Sb(0001) on ScPO4(100) (zircon structure) / ML-r²SCAN+rVV10 with HSE06 band edges / electron barrier 2.07 eV
Al(111)/BaO-terminated BaSnO3(001) / ML-r²SCAN+rVV10 with HSE06 band edges / electron barrier -0.69 eV
Al(111) on MoO3(100) (molybdite structure) / ML-r²SCAN+rVV10 with HSE06 band edges / electron barrier 0.34 eV
Au(111)/SnO2(101) / ML-r²SCAN+rVV10 with HSE06 band edges / electron barrier 0.12 eV
Cu3Au(111)/LiF(110) / ML-r²SCAN+rVV10 with HSE06 band edges / electron barrier 6.16 eV
Cu3Au(111)/rutile-type TiO2(101) / ML-r²SCAN+rVV10 with HSE06 band edges / electron barrier 0.44 eV
Os(0001)/BaF2(111) / ML-r²SCAN+rVV10 with HSE06 band edges / electron barrier 3.66 eV
Nb(110) on MgTiO3(10−14) (ilmenite structure) / ML-r²SCAN+rVV10 with HSE06 band edges / electron barrier 0.82 eV
Rh(001)/AlPO4(10−12) / ML-r²SCAN+rVV10 with HSE06 band edges / electron barrier 3.21 eV
CuZn(110)/BaSO4(001) / ML-r²SCAN+rVV10 with HSE06 band edges / electron barrier 4.19 eV
Tl(0001)/La2SiO5(100) / ML-r²SCAN+rVV10 with HSE06 band edges / electron barrier 2.51 eV
Hf(0001)/NaCl(110) / ML-r²SCAN+rVV10 with HSE06 band edges / electron barrier 1.52 eV
Sn(100)/LaGaO3(120) / ML-r²SCAN+rVV10 with HSE06 band edges / electron barrier 2.04 eV
Au(001)/SrMoO4(112) / ML-r²SCAN+rVV10 with HSE06 band edges / electron barrier 1.73 eV
Co(0001)/CaSnO3(001) / ML-r²SCAN+rVV10 with HSE06 band edges / electron barrier 0.61 eV
Pt(001) on SiO2(001) (α-cristobalite structure) / ML-r²SCAN+rVV10 with HSE06 band edges / electron barrier 4.06 eV
Co(0001)/Y2Si2O7(111) / ML-r²SCAN+rVV10 with HSE06 band edges / electron barrier 2.46 eV
Pt(111)/LaAlO3(11−20) / ML-r²SCAN+rVV10 with HSE06 band edges / electron barrier 2.35 eV
CuZn(110) on SnO(001) (litharge structure) / ML-r²SCAN+rVV10 with HSE06 band edges / electron barrier -0.26 eV
Na(110) on MgGa2O4(001) (spinel structure) / ML-r²SCAN+rVV10 with HSE06 band edges / electron barrier 0.37 eV
Ag(001)/LaOBr(001) / ML-r²SCAN+rVV10 with HSE06 band edges / electron barrier 1.18 eV
RuAl(110) on SnO2(101) (rutile structure) / ML-r²SCAN+rVV10 with HSE06 band edges / electron barrier -0.13 eV
Pd(111)/MgF2(101) / ML-r²SCAN+rVV10 with HSE06 band edges / electron barrier 3.94 eV
Sn(100)/Zr-terminated SrZrO3(010) / ML-r²SCAN+rVV10 with HSE06 band edges / electron barrier 1.74 eV
Pd(001)/CuAlO2(01−12) / ML-r²SCAN+rVV10 with HSE06 band edges / electron barrier 2.07 eV
Zn(0001)/AlF3(11−20) / ML-r²SCAN+rVV10 with HSE06 band edges / electron barrier 1.31 eV
Tl(0001)/LaInO3(010) / ML-r²SCAN+rVV10 with HSE06 band edges / electron barrier 1.70 eV
Ti(0001)/Si2N2O(110) / ML-r²SCAN+rVV10 with HSE06 band edges / electron barrier 3.30 eV
Y(0001)/Nb2O5(111) / ML-r²SCAN+rVV10 with HSE06 band edges / electron barrier 0.31 eV
Al(001)/Zr-terminated CaZrO3(010) / ML-r²SCAN+rVV10 with HSE06 band edges / electron barrier 1.51 eV
W(110)/baddeleyite-type ZrO2(−111) / ML-r²SCAN+rVV10 with HSE06 band edges / electron barrier 1.48 eV
Au(001)/CaO(110) / ML-r²SCAN+rVV10 with HSE06 band edges / electron barrier 2.82 eV